Values estimated by a neural network for known or invented materials.

ML-r2SCAN+rVV10 gives amorphous B3Si5Te92 (remark: a learned potential made the glass) a Young's modulus of 19 GPa.
ML-r2SCAN+rVV10 gives a-As0.51Te0.49 (remark: a learned potential made the glass) a Young's modulus of 20 GPa.
ML-r2SCAN+rVV10 predicts that a-Ba0.64As0.1Te0.22S0.04 (remark: a learned potential made the glass) has a Young's modulus of 24 GPa.
ML-r2SCAN+rVV10 gives amorphous As12Ni7Se51S30 (remark: a learned potential made the glass) a Young's modulus of 14 GPa.
ML-r2SCAN+rVV10 gives amorphous Si36Mg35Al29 oxide (remark: a learned potential made the glass) a Young's modulus of 105 GPa.
ML-r²SCAN gives amorphous Cu80Sc20 (remark: a learned potential made the glass; the modulus is about 15% above a fully relaxed glass's) a Young's modulus of 83 GPa.
ML-r2SCAN+rVV10 gives a-Ba0.88Zr0.12O1.12 (remark: a learned potential made the glass) a Young's modulus of 41 GPa.
ML-r2SCAN+rVV10 predicts that a-Pb0.47Zr0.41Ti0.12O1.53 (remark: a learned potential made the glass) has a Young's modulus of 58 GPa.
ML-r2SCAN+rVV10 predicts that a-Ni0.23Te0.06Se0.29S0.42 (remark: a learned potential made the glass) has a Young's modulus of 23 GPa.
ML-r2SCAN+rVV10 predicts that a-Bi0.64Nb0.36O1.86 (remark: a learned potential made the glass) has a Young's modulus of 54 GPa.
ML-r2SCAN+rVV10 predicts that a-Si0.56Ti0.22Ge0.16Al0.06O1.97 (remark: a learned potential made the glass) has a Young's modulus of 62 GPa.
ML-r2SCAN+rVV10 gives a-Ta0.75Si0.25O2.38 (remark: a learned potential made the glass) a Young's modulus of 83 GPa.
ML-r²SCAN gives amorphous Fe55B30Hf15 (remark: a learned potential made the glass; the modulus is about 15% above a fully relaxed glass's) a Young's modulus of 179 GPa.
ML-r2SCAN+rVV10 predicts that a-Ge0.04Te0.84Se0.12 (remark: a learned potential made the glass) has a Young's modulus of 18 GPa.
ML-r2SCAN+rVV10 predicts that amorphous zirconium hafnium oxynitride (Hf/(Zr+Hf) = 0.43, N/(N+O) = 0.27) (remark: a learned potential made the glass) has a Young's modulus of 153 GPa.
ML-r2SCAN+rVV10 predicts that amorphous silicon-carbon-nitrogen-hydrogen (29 at.% Si, 29 at.% C, 20 at.% N and 22 at.% H, ρ = 1.949 g/cm³) (remark: a learned potential made the glass) has a Young's modulus of 108 GPa.
ML-r2SCAN+rVV10 gives a-Zn0.86Zr0.14O1.14 (remark: a learned potential made the glass) a Young's modulus of 95 GPa.
ML-r2SCAN+rVV10 predicts that a-B0.58Ge0.42O1.71 (remark: a learned potential made the glass) has a Young's modulus of 33 GPa.
ML-r2SCAN+rVV10 gives amorphous Cu53La18Mg17Zr12 oxynitride with 20% N (remark: a learned potential made the glass) a Young's modulus of 88 GPa.
ML-r2SCAN+rVV10 gives amorphous Sn66Zn25Mg9 oxide (remark: a learned potential made the glass) a Young's modulus of 123 GPa.
ML-r2SCAN+rVV10 predicts that amorphous Ba45As20S27Se8 (remark: a learned potential made the glass) has a Young's modulus of 33 GPa.
ML-r2SCAN+rVV10 gives a-Ta0.14Sb0.16Se0.7 (remark: a learned potential made the glass) a Young's modulus of 22 GPa.
ML-r2SCAN+rVV10 predicts that a-Al0.53Y0.27Hf0.15Zr0.05O1.6 (remark: a learned potential made the glass) has a Young's modulus of 135 GPa.
ML-r2SCAN+rVV10 gives a-Ba0.86Zr0.14O1.14 (remark: a learned potential made the glass) a Young's modulus of 42 GPa.
ML-r2SCAN+rVV10 predicts that amorphous As85Sn15 oxide (remark: a learned potential made the glass) has a Young's modulus of 51 GPa.
ML-r2SCAN+rVV10 predicts that amorphous strontium calcium oxynitride (Ca/(Sr+Ca) = 0.08, N/(N+O) = 0.18) (remark: a learned potential made the glass) has a Young's modulus of 48 GPa.
ML-r²SCAN predicts that amorphous Co52Fe22Nb22Ta4 (remark: a learned potential made the glass; the modulus is about 15% above a fully relaxed glass's) has a Young's modulus of 154 GPa.
ML-r²SCAN predicts that amorphous Mo47Al18Zr18Y17 (remark: a learned potential made the glass; the modulus is about 15% above a fully relaxed glass's) has a Young's modulus of 94 GPa.
ML-r2SCAN+rVV10 gives amorphous In0.86Zr0.14 alloy (ρ = 2.456 g/cm³) (remark: a learned potential made the glass) a Young's modulus of 65 GPa.
ML-r2SCAN+rVV10 gives amorphous N42Al39B19 oxide (remark: a learned potential made the glass) a Young's modulus of 65 GPa.
ML-r2SCAN+rVV10 predicts that amorphous Fe89Ga11 oxide (remark: a learned potential made the glass) has a Young's modulus of 104 GPa.
ML-r2SCAN+rVV10 predicts that amorphous silicon aluminum oxynitride (Al/(Si+Al) = 0.24, N/(N+O) = 0.7) (remark: a learned potential made the glass) has a Young's modulus of 207 GPa.